Estimates, from a fitted model

# ML-estimated formation enthalpy [eV/atom]; ML-estimated hardness H [GPa]; ML-estimated thermal conductivity [W/(m K)]
Mo7Ti (space group P4/mmm, #123) is -0.10, 4.3, 100
Cl6HgK4 is -1.8, 0.37, 0.68
I2O7 is -0.14, 3.0, 5.6
BiTe0.6Se0.4I is -0.31, 0.8, 0.55
Gd5Al3 is -0.42, 2.7, 5.3
CsSbO3 is -1.8, 2.7, 2.54
Gd3InO (space group Pm-3m, #221) is -1.5, 3.9, 10.6
Sr2YCu3O7 is -2.2, 6.8, 6.5